Surrogate-model predictions

| compound | space group | case | theory | complex binding energy for total charge 0 [eV] |
|---|---|---|---|---|
| monoclinic HfO2 | P21/c | K_Hf-Si_Hf pair | surrogate HSE06 | 2 |